| Formula | Symmetry | System | Method | Remark | Result |
|---|---|---|---|---|---|
| tetragonal AgAlS2 (103)/orthorhombic PtO2 (110) junction | - | - | ML-r²SCAN+rVV10 | this method failed a lab check | ideal work of separation 2.10 J m⁻² |
| cubic Na3AsTe3 | P2_13, #198 | (201) surface | ML-DFT (r2SCAN) | - | IP 4.64 eV |